Learned estimates of DFT results for known or invented materials

We ran ML-HSE06 with spin–orbit coupling on AlₓGa₁₋ₓAs (x = 0.1875)/AlₓGa₁₋ₓAs (x = 0.0625) (substrate: Si₀.₇₁₈₇₅Ge₀.₂₈₁₂₅(001)) (remark: this method failed a lab check) and found that its conduction band offset E_c(Al₀.₀₆₂₅Ga₀.₉₃₇₅As) − E_c(Al₀.₁₈₇₅Ga₀.₈₁₂₅As) is -0.05 eV.